Estimates for ideal, clean interfaces

R-3m HgIn(01-12) on P4/mmm K2PtCl4(001) by ML-estimated r2SCAN+rVV10 (remark: this method failed a lab check: work of separation) → work of separation 0.27 J/m²